According to ML-DFT-r2SCAN, monoclinic La₄In₃Sn₅Ge₄ in P2₁/m has a ρ of 6.85 g/cm3.

According to ML-DFT-r2SCAN, rhombohedral V₂Te₃ in R3̄ has an average elastic wave velocity vm of 2.49 km s⁻¹.

According to ML-r²SCAN+rVV10, monoclinic AgInSeTe in Cc (at 300 K) has an anharmonic phonon line width in % of frequency (heat-capacity-weighted average) of 5.98.

According to ML-DFT-r2SCAN, cubic UNi₄Si₁₂ in Im3̄ has a net magnetic moment μ of 0.001 μ_B/atom.